Values estimated by a neural network for materials that may not exist:

Cs₂Mn₃Te₄ (Ibam), at 300 K; ML-r²SCAN+rVV10; isotopically pure lattice thermal conductivity 1.0 W/(m K)